Surrogate-model predictions

formula; functional; remark; work of separation [J/m²]
hexagonal BeO(0001)B on top of monoclinic Te2O5(001); ML-r²SCAN+rVV10; -; 1.34
orthorhombic LaScO3(001) on top of tetragonal Pb2ZrTiO6(100) [perovskite (110)]; ML-r²SCAN+rVV10; -; 3.11
cubic ThRh3(111) on top of cubic GaAs(110); ML-r²SCAN+rVV10; this method failed a lab check: work of separation; 2.43
cubic Pt(111) on top of orthorhombic NiSi(111); ML-r²SCAN+rVV10; -; 4.57
P-6m2 NbN(10-10) on P-3m1 Ag2F(10-10); ML-r²SCAN+rVV10; -; 1.55
Cu(001) coating on B-ended CuAl2-structured Ta2B(001); ML-r²SCAN+rVV10; this method has passed no lab check, and failed one on pairs that react; 3.86
orthorhombic Nb2B3(111) on top of trigonal CaI2(0001); ML-r²SCAN+rVV10; this method failed a lab check: work of separation; 0.38
rhombohedral NaHoS2(0001) on top of trigonal Ge2As2Te5(0001); ML-r²SCAN+rVV10; -; 0.32
monoclinic NbAs2(001) on top of orthorhombic SrSn(001); ML-r²SCAN+rVV10; -; 1.8
orthorhombic In4Se3(010) on top of orthorhombic BaPbO3(001); ML-r²SCAN+rVV10; -; 0.8
hexagonal Tb(10-10) on top of rhombohedral RbLuS2(10-14); ML-r²SCAN+rVV10; this method failed a lab check: work of separation; 1.09
hexagonal BaAgSb(0001) on top of orthorhombic RuGa2(001); ML-r²SCAN+rVV10; -; 0.97
Pm-3m BaMoO3(111) on Im-3m Na(100); ML-r²SCAN+rVV10; -; 0.92
trigonal Sc2C(01-11) on top of orthorhombic LiC(101); ML-r²SCAN+rVV10; this method failed a lab check: work of separation; 1.46
cubic CaSe(100) on top of tetragonal AgGaS2(101); ML-r²SCAN+rVV10; -; 0.53
tetragonal In(101) on top of tetragonal BaAl2Te4(100); ML-r²SCAN+rVV10; this method failed a lab check: work of separation; 0.26
Sr(111) coating on ilmenite-structured MgTiO3(10−14); ML-r²SCAN+rVV10; this method failed a lab check: a work of adhesion's change between two substrates; 1.12
TiN(001) on MoSi-ended Mo3Si(001) (A15 structure); ML-r²SCAN+rVV10; this method has passed no lab check, and failed one on pairs that react; 2.25
monoclinic Pt6Si5(001) on top of tetragonal PdSe(100); ML-r²SCAN+rVV10; this method failed a lab check: work of separation; 2.02
trigonal GeO2(10-10) on top of cubic GaAs(110); ML-r²SCAN+rVV10; -; 1.63
cubic Sr3SnO(110) on top of orthorhombic Ti2Se(100); ML-r²SCAN+rVV10; -; 1.16
rhombohedral ZnGeO3(0001) on top of cubic ZnTe(111)A; ML-r²SCAN+rVV10; -; 0.68
TiAl(101) coating on C(0001) (graphite type); ML-r²SCAN+rVV10; this method failed its lab check; 0.51
tetragonal Mn3Ga(001) on top of orthorhombic Ni2Si(001); ML-r²SCAN+rVV10; -; 3.92
monoclinic TaSb2(20-1) on top of tetragonal CaGeN2(110); ML-r²SCAN+rVV10; this method failed a lab check: work of separation; 1.08
cubic LaPd3(100) on top of hexagonal ThNi2(10-11); ML-r²SCAN+rVV10; -; 3.44
P63/m Ba4Ta2O9(0001) on P-3m1 HfS2(0001); ML-r²SCAN+rVV10; -; 0.3
orthorhombic SrNbO3(010) on top of trigonal Ge3N4(10-10); ML-r²SCAN+rVV10; this method failed a lab check: work of separation; 2.66
hexagonal YB2(10-11) on top of monoclinic LaNbO4(110); ML-r²SCAN+rVV10; this method failed a lab check: work of separation; 1.63
P-3m1 HfTe2(0001) on P42/mnm NiF2(110); ML-r²SCAN+rVV10; this method failed a lab check: work of separation; 0.33
trigonal Ti6O(0001) on top of SiO2(101) (P41212); ML-r²SCAN+rVV10; this method failed a lab check: work of separation; 3.35
orthorhombic V2C(010) on top of cubic MgCu2(110); ML-r²SCAN+rVV10; -; 3.52